# A fitted model's guesses for real and hypothetical materials (not first-principles results)

Crystal & Space group & System & Theory & Remark & Result \\
\hline
YbAl3AmO7 & Cmm2 & - & ML-DFT-r2SCAN & - & ΔE_f -3.3 eV atom⁻¹ \\
W(110)–NaF(001) interface & - & - & ML-r²SCAN+rVV10 & this method failed a lab check & interfacial cleavage energy 0.4 J/m2 \\
RbBa2AsO & Pnma & - & ML-r²SCAN+rVV10 & - & effective mass of electrons 0.4 m_0 \\
Ni₉Al₆Si₁₀ & R3m & - & ML-DFT-r2SCAN & - & estimated E_gap 0.0 eV \\
Mn₂F₇ & C2/m & - & ML-r²SCAN+U & - & effective mass of electrons 2.6 m_0 \\
BaSbScO₄ & P2₁/c & - & ML-DFT-r2SCAN & - & shear modulus 31 GPa \\
Ba₃Rh(CO₃)F₇ & Cmcm & neutral C vacancy, C-rich growth conditions & ML-DFT-r2SCAN & - & E_form 5.5 eV \\
Ba₂Cu₂Sn₂Te₃S₄ & P4̄ & - & ML-DFT-r2SCAN & - & estimated E_gap 1.1 eV \\
Ge₂S₅ & P1̄ & H interstitial & ML-r²SCAN+rVV10 with HSE06 band edges & further charges may be stable & E(0/-) - E_VBM 1.6 eV \\
CaYScGe2 & Cm & (001) surface & ML-DFT-r2SCAN & - & work function 2.6 eV \\
CaBi₂Se₄ & Pm & Se-on-Ca antisite defect & ML-DFT-HSE06 & further charges may be stable & E(0/-) - E_VBM 0.9 eV \\
BaPt₈ & R3̄m & - & ML-DFT-r2SCAN & - & estimated E_gap 0.0 eV \\
LuHf₂ZrN₅ & Cmcm & N vacancy & ML-r²SCAN with HSE06 band edges & further charges may be stable & E(0/-) - E_VBM 1.6 eV \\
body-centered cubic niobium metal & - & dilute Si dopant & ML-DFT-r2SCAN & - & solution energy referenced to the solute's elemental chemical potential -1.1 eV \\
Fm3̄m VN(100)/Pn3̄m Cu₂O(110) stack & - & - & ML-r²SCAN+rVV10 & this method failed a lab check & work of separation (WoS) 1.6 J/m2 \\
InAs/InAlAs (In content 12.5%) heterojunction, strained to InP (001) & - & - & ML-HSE06+SOC & this method failed a lab check & valence-band edge of InAs above that of In₀.₁₂₅Al₀.₈₇₅As 0.5 eV \\